Please note that all values here are machine-learned estimates of the indicated method's results, not actual calculations or measurements. Some random noise has been added.

The estimated r2SCAN value of the segregation energy (minimum dopant energy over interface sites minus its energy within the semiconductor) for one Zr atom in an interstitial position at the interface of Si(001) with an overlayer of amorphous SiO1.22N0.52 (remark: an idealized interface; a learned potential made the glass) is 0.0 eV.
If estimated HSE06 is used for a defect pair in bixbyite Sc2O3 with Pt substituting for Sc next to the N_i defect, the resulting neutral-pair binding energy is 1.3 eV.
In estimated HSE06, the binding energy (drop in energy from two distant neutral defects to one neutral pair) associated with a defect pair in TiO2 (I41/amd) with the Ni interstitial next to an interstitial Ag atom is 0.16 eV.
We report the estimated HSE06 association energy (energy released on pairing, with all species neutral) for the 1NN complex of a single W interstitial with an extra N atom between lattice sites in Ge (Fd-3m) as 2.36 eV.
Result for a complex of the O_i defect and interstitial N at nearest-neighbour separation in bulk 2H-MoS2, estimated HSE06 level, binding energy (neutral pair relative to its separate neutral parts, positive if bound): 0.8 eV.
